Machine-learning estimates, not calculations

* Na(110) on YAlO3(010) (orthorhombic perovskite structure): surrogate r²SCAN+rVV10 (remark: this method failed a lab check: a work of adhesion's change between two substrates) work of separation 1.78 J/m²
* I4/mmm Sr2ZnN2(001) on Pnma CuSbS2(001): surrogate r²SCAN+rVV10 work of separation 0.99 J/m²
* Cmcm FeAl6(001) on Cmc21 K2S3(110): surrogate r²SCAN+rVV10 (remark: this method failed a lab check: work of separation) work of separation 1.27 J/m²
* Pnma FeB(110) on Ama2 Sr2GeSe4(010): surrogate r²SCAN+rVV10 (remark: this method failed a lab check: work of separation) work of separation 1.06 J/m²